{"compound": "Cs4Hf2Se2S3O", "space_group": "R-3", "method": "ML-DFT-HSE06", "estimated band gap [eV]": 3.11}
{"compound": "K2MgPbO4", "space_group": "P2/c", "method": "ML-DFT-HSE06", "estimated band gap [eV]": 2.95}
{"compound": "Pa3Ba5O12", "space_group": "#189", "method": "ML-DFT-HSE06", "estimated band gap [eV]": 0.00}
{"compound": "In10Zn5Se12S8", "space_group": "#121", "method": "ML-G0W0 with spin-orbit coupling", "estimated band gap [eV]": 1.89}
{"compound": "WTiBiS6", "space_group": "#5", "method": "ML-DFT-HSE06", "estimated band gap [eV]": 0.48}
{"compound": "Cd3Sb2O9", "space_group": "P-1", "method": "ML-DFT-HSE06", "estimated band gap [eV]": 2.46}
{"compound": "Si15C17", "space_group": "Pm", "method": "ML-DFT-HSE06", "estimated band gap [eV]": 2.59}
{"compound": "Gd2BaK2O5", "space_group": "#160", "method": "ML-DD-r²SCANH with spin-orbit coupling", "estimated band gap [eV]": 5.66}
{"compound": "NbLi3O4", "space_group": "#31", "method": "ML-DFT-HSE06", "estimated band gap [eV]": 6.88}
{"compound": "Ca3Bi2O", "space_group": "Cmcm", "method": "ML-DFT-HSE06", "estimated band gap [eV]": 0.00}
{"compound": "Bi2TlO4Cl", "space_group": "#123", "method": "ML-DFT-HSE06", "estimated band gap [eV]": 2.09}
{"compound": "H2SiCSe", "space_group": "#24", "method": "ML-DFT-HSE06", "estimated band gap [eV]": 3.54}
{"compound": "Si3Ag6Hg6Te5O10", "space_group": "#5", "method": "an ML model of an optimally tuned hybrid with spin-orbit coupling", "estimated band gap [eV]": 1.29}
{"compound": "Cd2Zn2OSe3", "space_group": "#8", "method": "ML-DFT-HSE06", "estimated band gap [eV]": 1.37}
{"compound": "Ni3Ga3Li2Na4F21", "space_group": "#14", "method": "ML-DFT-HSE06", "estimated band gap [eV]": 6.37}
{"compound": "ScSbTe2Se", "space_group": "C2/c", "method": "ML-DFT-HSE06", "estimated band gap [eV]": 0.96}
{"compound": "La2Cu2AsO2Se", "space_group": "P4mm", "method": "ML-DFT-HSE06", "estimated band gap [eV]": 0.00}
{"compound": "CrSi2N4", "space_group": "Fd-3m", "method": "ML-DFT-HSE06", "estimated band gap [eV]": 2.19}
{"compound": "IrLaSb2", "space_group": "#129", "method": "ML-DFT-HSE06", "estimated band gap [eV]": 0.00}
{"compound": "Sc3PtN", "space_group": "Pnma", "method": "ML-DFT-HSE06", "estimated band gap [eV]": 0.00}
{"compound": "Ta2BaO6", "space_group": "#123", "method": "ML-DFT-HSE06", "estimated band gap [eV]": 3.53}
{"compound": "GaAgP2Se6", "space_group": "#163", "method": "ML-DFT-HSE06", "estimated band gap [eV]": 1.30}
{"compound": "IrNiO4", "space_group": "#13", "method": "ML-DFT-HSE06", "estimated band gap [eV]": 1.04}
{"compound": "NaPO2F2", "space_group": "C2/c", "method": "ML-DFT-HSE06", "estimated band gap [eV]": 7.41}